ZrO2 in P21/c, Ta on Zr's site by an ML model of the study of a defect (r2SCAN, against HSE06's band edges) (remark: further charges may be stable) => formation energy of the defect with the Fermi level at mid-gap, under growth conditions that favour it -1.2 eV
K₄HfZrCu₄Te₈ in I4̄m2, K antisite on the Cu site (K_Cu), optimal growth conditions for forming the defect by ML-r2SCAN+rVV10 with HSE06 band edges (remark: further charges may be stable) => defect formation energy with E_F halfway between the VBM and CBM 1.8 eV
HfZr2N4 in Pnma, Zr on N's site, in the growth that favours it most by ML-r2SCAN with HSE06 band edges (remark: further charges may be stable) => defect formation energy with E_F halfway between the VBM and CBM 3.8 eV
Al₆Sb₂AsP₃ in P2₁/c, Ge-on-P substitution (Ge_P), optimal growth conditions for forming the defect by ML-r2SCAN+rVV10 with HSE06 band edges (remark: further charges may be stable) => defect formation energy with E_F halfway between the VBM and CBM 0.6 eV
Sr₄TiO₆ in R3̄c, native Ti interstitial (Tiᵢ), optimal growth conditions for forming the defect by ML-r2SCAN with HSE06 band edges (remark: further charges may be stable) => defect formation energy with E_F halfway between the VBM and CBM -0.8 eV
Cu₂Ga₂Te₃S in C2, Cr-on-Cu substitution (Cr_Cu) by an ML model of the study of a defect (r2SCAN+rVV10, against HSE06's band edges) (remark: further charges may be stable) => formation energy of the defect with the Fermi level at mid-gap, under growth conditions that favour it 1.5 eV
Bi4FeS7 in Pmn21, interstitial Br by an ML model of the study of a defect (r2SCAN+rVV10, against HSE06's band edges) (remark: further charges may be stable) => formation energy of the defect with the Fermi level at mid-gap, under growth conditions that favour it 1.6 eV
Rb₅TaO₅ in C2/m, native O interstitial (Oᵢ), optimal growth conditions for forming the defect by ML-r2SCAN with HSE06 band edges (remark: further charges may be stable) => defect formation energy with E_F halfway between the VBM and CBM 0.7 eV
Cu₂In₂Te₃S in C2, missing In atom (v_In), optimal growth conditions for forming the defect by ML-r2SCAN+rVV10 with HSE06 band edges (remark: further charges may be stable) => defect formation energy with E_F halfway between the VBM and CBM 1.5 eV
Ba6PtS5 in C2/m, Gd on Ba's site, in the growth that favours it most by ML-r2SCAN with HSE06 band edges (remark: further charges may be stable) => defect formation energy with E_F halfway between the VBM and CBM -0.5 eV
BaSi₄O₉ in P321, N-on-Si substitution (N_Si), optimal growth conditions for forming the defect by ML-r2SCAN with HSE06 band edges (remark: further charges may be stable) => defect formation energy with E_F halfway between the VBM and CBM 5.9 eV
Sc₂CF₂ in P3̄m1, As-on-C substitution (As_C), optimal growth conditions for forming the defect by ML-r2SCAN+rVV10 with HSE06 band edges (remark: further charges may be stable) => defect formation energy with E_F halfway between the VBM and CBM 1.4 eV
Ca3SnO in R-3m, interstitial H by an ML model of the study of a defect (r2SCAN, against HSE06's band edges) (remark: further charges may be stable) => formation energy of the defect with the Fermi level at mid-gap, under growth conditions that favour it 0.9 eV
ordered Hg₀.₅Zn₀.₅Te in Cm, Te antisite on the Hg site (Te_Hg), optimal growth conditions for forming the defect by ML-r2SCAN+rVV10 with HSE06 band edges (remark: further charges may be stable) => defect formation energy with E_F halfway between the VBM and CBM 1.4 eV
barylite-1O (BaBe₂Si₂O₇), B-on-Si substitution (B_Si), optimal growth conditions for forming the defect by ML-r2SCAN with HSE06 band edges (remark: further charges may be stable) => defect formation energy with E_F halfway between the VBM and CBM 0.2 eV
MgBe₄Te₅ in R3m, Te antisite on the Be site (Te_Be), optimal growth conditions for forming the defect by ML-r2SCAN+rVV10 with HSE06 band edges (remark: further charges may be stable) => defect formation energy with E_F halfway between the VBM and CBM 1.9 eV
SiS2 in P21/c, P on Si's site, in the growth that favours it most by ML-r2SCAN with HSE06 band edges (remark: further charges may be stable) => defect formation energy with E_F halfway between the VBM and CBM 0.7 eV
ordered GeSe₀.₇₅S₀.₂₅ in P1̄, Si interstitial (Siᵢ), optimal growth conditions for forming the defect by ML-r2SCAN+rVV10 with HSE06 band edges (remark: further charges may be stable) => defect formation energy with E_F halfway between the VBM and CBM 2.9 eV
CsDyMgSe₃ in Cmcm, Sb-on-Se substitution (Sb_Se) by an ML model of the study of a defect (r2SCAN, against HSE06's band edges) (remark: further charges may be stable) => formation energy of the defect with the Fermi level at mid-gap, under growth conditions that favour it 1.1 eV
Ag₂CdSiTeO₃ in Cm, N-on-O substitution (N_O) by an ML model of the study of a defect (r2SCAN, against HSE06's band edges) (remark: further charges may be stable) => formation energy of the defect with the Fermi level at mid-gap, under growth conditions that favour it 2.8 eV
Ca₂SiO₄ in I4/mmm, H interstitial (Hᵢ) by an ML model of the study of a defect (r2SCAN, against HSE06's band edges) (remark: further charges may be stable) => formation energy of the defect with the Fermi level at mid-gap, under growth conditions that favour it 2.2 eV
KNaY2S4 in R-3c, interstitial H by an ML model of the study of a defect (r2SCAN+rVV10, against HSE06's band edges) (remark: further charges may be stable) => formation energy of the defect with the Fermi level at mid-gap, under growth conditions that favour it 1.6 eV
SbAs₃Se₆ in P2₁/m, N-on-As substitution (N_As), optimal growth conditions for forming the defect by ML-r2SCAN+rVV10 with HSE06 band edges (remark: further charges may be stable) => defect formation energy with E_F halfway between the VBM and CBM 2.2 eV
GaAlSbAs in R3m, Na interstitial (Naᵢ) by an ML model of the study of a defect (r2SCAN, against HSE06's band edges) (remark: further charges may be stable) => formation energy of the defect with the Fermi level at mid-gap, under growth conditions that favour it 1.0 eV